# Learned estimates of DFT results for known or invented materials (not calculations)

ML-r²SCAN run on Ca6La18Hf2Co3Ag6 [P63mc, No. 186] finished: Im ε_inter at ħω = 0.5 eV = 90